Estimated by a model fitted to DFT

| Crystal | Symmetry | Case | Theory | Remark | Result |
|---|---|---|---|---|---|
| monoclinic HfO2 | - | S on the O site paired with a Cr interstitial | ML-estimated HSE06 | shallow levels aren't counted | 0/-1 charge-state transition energy above the VBM 4.87 eV |
| wurtzite ZnO | - | vacancy of Zn next to interstitial Co | surrogate HSE06 | - | binding energy of the complex formed via v_Zn(-2) + Co_i(+2) → v_Zn–Co_i(0) 3.81 eV |
| 3C-SiC | - | Ba_Si–V_Si pair with charge -4 | ML-predicted HSE06 | - | diffusion barrier 4.55 eV |
| Si3N4 | P63/m | interstitial arsenic diffusion, β-phase, charge 0 | ML-predicted r2SCAN | - | migration enthalpy 0.27 eV |